orthorhombic Y10Zn4Ga3Ag6Pd3 (space group Imm2, #44)
functional: ML-DFT-r2SCAN
plasma frequency: 2.7 eV

monoclinic intermetallic Li7Ni3 (space group C2/m, #12)
functional: ML-DFT-r2SCAN
plasma frequency: 3.8 eV

orthorhombic Ba15Sc2B2RuAu18 (space group Amm2, #38)
functional: ML-DFT-r2SCAN
plasma energy in r2SCAN: 2.2 eV

YSc5Rh6 (space group Cmmm)
functional: ML-DFT-r2SCAN
plasma frequency: 4.4 eV

triclinic intermetallic IrNi3Rh (space group P1, #1)
functional: ML-DFT-r2SCAN
plasma frequency: 3.9 eV

orthorhombic intermetallic ScMnPt2 (space group Pmmm, #47)
functional: ML-DFT-r2SCAN
plasma frequency: 4.7 eV

cubic YbAl5S8 (ytterbium aluminum sulfide) (space group F-43m, #216)
functional: ML-DFT-r2SCAN
plasma frequency: 1.1 eV

tetragonal V11Co3B2S13 (space group I4/mcm, #140)
functional: ML-DFT-r2SCAN
plasma frequency: 0.9 eV

rhombohedral intermetallic Ca4RhAg3 (space group R-3m, #166)
functional: ML-DFT-r2SCAN
plasma frequency: 4.9 eV

orthorhombic PdTi6N4 (palladium titanium nitride) (space group Cmcm, #63)
functional: ML-DFT-r2SCAN
plasma frequency: 3.0 eV

trigonal Y3In15Co4Ge13 (yttrium indium cobalt germanide) (space group P-31m, #162)
functional: ML-DFT-r2SCAN
plasma frequency: 2.3 eV

tetragonal intermetallic MoCr3Pd12 (space group P4/mmm, #123)
functional: ML-DFT-r2SCAN
plasma frequency: 3.2 eV

trigonal UB2Se3 (space group P-3m1, #164)
functional: ML-r2SCAN+rVV10
plasma frequency: 0.8 eV

rhombohedral ordered In0.75Ga0.125Al0.125 (space group R-3, #148)
functional: ML-DFT-r2SCAN
plasma frequency: 8.3 eV

orthorhombic Ti3Nb2NiSn2Mo2 (space group Pmmn, #59)
functional: ML-DFT-r2SCAN
plasma frequency: 2.5 eV

YPd3Zn2 (space group P63/mmc)
functional: ML-DFT-r2SCAN
plasma frequency: 5.1 eV

tetragonal Rh4Zn2GaGe (rhodium zinc gallium germanide) (space group P4/mmm, #123)
functional: ML-DFT-r2SCAN
plasma frequency: 4.9 eV

tetragonal N2AgAl4In3 (space group P-4m2, #115)
functional: ML-DFT-r2SCAN
plasma frequency: 5.0 eV

orthorhombic ZrPtSi (zirconium platinum silicide) (space group Pnma, #62)
functional: ML-DFT-r2SCAN
plasma frequency: 1.1 eV

SmPt3B (space group P4mm)
functional: ML-DFT-r2SCAN
plasma frequency: 4.0 eV

hexagonal Ca5Mo3O12 (calcium molybdenum oxide) (space group P-62m, #189)
functional: ML-DFT-r2SCAN
plasma frequency: 1.1 eV

rhombohedral intermetallic CaZrZn17 (space group R3m, #160)
functional: ML-DFT-r2SCAN
plasma frequency: 3.8 eV

orthorhombic Sr3Si (strontium silicide) (space group Imm2, #44)
functional: ML-DFT-r2SCAN
plasma frequency: 1.0 eV

orthorhombic intermetallic Y3Zr2Zn3 (space group Immm, #71)
functional: ML-DFT-r2SCAN
plasma frequency: 2.9 eV

monoclinic intermetallic PdMnIn11 (space group C2/m, #12)
functional: ML-DFT-r2SCAN
plasma frequency: 4.6 eV

monoclinic Cu2BiSi2 (copper bismuth silicide) (space group C2/m, #12)
functional: ML-DFT-r2SCAN
plasma frequency: 5.6 eV

monoclinic PdPbSb (palladium lead antimonide) (space group P21/c, #14)
functional: ML-DFT-r2SCAN
plasma frequency: 2.7 eV

cubic CaZn5Si4Rh2 (space group Fm-3m, #225)
functional: ML-DFT-r2SCAN
plasma frequency: 3.5 eV

hexagonal intermetallic Ca6ZnAl (space group P6/m, #175)
functional: ML-DFT-r2SCAN
plasma frequency: 2.2 eV

ZnIn2Ga (space group R3m)
functional: ML-DFT-r2SCAN
plasma frequency: 8.9 eV

tetragonal MnFe2CuN (manganese iron copper nitride) (space group P4/mmm, #123)
functional: ML-r2SCAN+rVV10
plasma frequency: 3.3 eV

rhombohedral intermetallic CaLaZn10Ag4 (space group R-3m, #166)
functional: ML-DFT-r2SCAN
plasma frequency: 4.3 eV